Approximate values from a learned model for materials that may not exist:

We ran ML-r²SCAN on PdPt3 (Cmmm) and found that its modulus of elasticity in shear is 64 GPa.